Surrogate-model predictions (not first-principles results):

Calculations on AlN/In₀.₁₈₇₅Al₀.₃₁₂₅Ga₀.₅N (substrate: Al₀.₁₈₇₅Ga₀.₈₁₂₅N(0001)) with ML-HSE06 + SOC yield an estimated band gap Eg of AlN of 5.27 eV.
Calculations on Ga₀.₅In₀.₅P/In₀.₂₅Al₀.₇₅P₀.₆₂₅Sb₀.₃₇₅ (substrate: GaAs(001)) with ML-HSE06 + SOC yield an estimated band gap Eg of In₀.₅Ga₀.₅P of 1.95 eV.